{"formula": "Ca4Sc", "sg": "Ibam", "xc": "ML-r2SCAN meta-GGA", "ΔE_f [eV atom⁻¹]": 0.11}
{"formula": "TaOCl3", "sg": "P4_2/mnm", "xc": "ML-r2SCAN+rVV10", "ΔE_f [eV atom⁻¹]": -2.10}
{"formula": "Ca4TcGa", "sg": "C2/c", "xc": "ML-r2SCAN meta-GGA", "ΔE_f [eV atom⁻¹]": -0.08}
{"formula": "SiMoO2", "sg": "R-3m", "xc": "ML-vdW-DF-cx", "ΔE_f [eV atom⁻¹]": -1.56}
{"formula": "PdInGa2", "sg": "Cmcm", "xc": "ML-r2SCAN meta-GGA", "ΔE_f [eV atom⁻¹]": -0.31}
{"formula": "Mo4CoGa3", "sg": "Im-3m", "xc": "ML-r2SCAN meta-GGA", "ΔE_f [eV atom⁻¹]": -0.01}
{"formula": "Cr5GaTe4", "sg": "R-3m", "xc": "ML-r2SCAN+rVV10", "ΔE_f [eV atom⁻¹]": -0.21}
{"formula": "ScZr2Sb2", "sg": "P4/mbm", "xc": "ML-r2SCAN+rVV10", "ΔE_f [eV atom⁻¹]": -0.85}
{"formula": "YNbF6", "sg": "P312", "xc": "ML-r2SCAN meta-GGA", "ΔE_f [eV atom⁻¹]": -3.68}
{"formula": "Y9Ga4SiTe6", "sg": "P-3m1", "xc": "ML-r2SCAN+rVV10", "ΔE_f [eV atom⁻¹]": -1.28}
{"formula": "AlC3N5", "sg": "Pnma", "xc": "ML-r2SCAN meta-GGA", "ΔE_f [eV atom⁻¹]": -0.19}
{"formula": "SrAg3GaSe4", "sg": "P-1", "xc": "ML-r2SCAN meta-GGA", "ΔE_f [eV atom⁻¹]": -0.78}